# Values estimated by a neural network for real and hypothetical materials (not first-principles results)

compound; symmetry; theory; shear modulus of elasticity [GPa]
Au₄SnAlLa₃; P-6m2; ML-DFT-r2SCAN; 28
Al₄Sr₅Te₄S₇; Imm2; ML-DFT-r2SCAN; 20
CdInGaTe5; Cc; ML-r2SCAN+rVV10; 13
YV3Cr8Mo6; P4/nmm; ML-r2SCAN+rVV10; 76
ReTa₅O₂₈Se₄; P1; ML-r2SCAN+rVV10; 40
SnNbIr₂; Fm-3m; ML-r2SCAN+rVV10; 39
PdBaSe; P2₁3; ML-DFT-PBEsol; 15
Cr₈Na₇SbO₃₂; P-1; ML-r2SCAN+U; 15
Ga₃ZnCa₃; C2/m; ML-DFT-r2SCAN; 28
In₂AuSc; P3₂21; ML-DFT-PBEsol; 34
AlNi14Ge2Ru2; P4/mmm; ML-DFT-r2SCAN; 100
Sb₂FeTi₂; Immm; ML-DFT-r2SCAN; 41
Rb₂NpTa₃Ge₂Bi₄O₂₂; R-3m; ML-DFT-r2SCAN; 70
Au₄Ni₃Ti₆As₆; R3m; ML-DFT-r2SCAN; 46
Ti₃Hf₂C₄; C2/m; ML-DFT-r2SCAN; 153
Sc2CuAl; Pmma; ML-DFT-r2SCAN; 46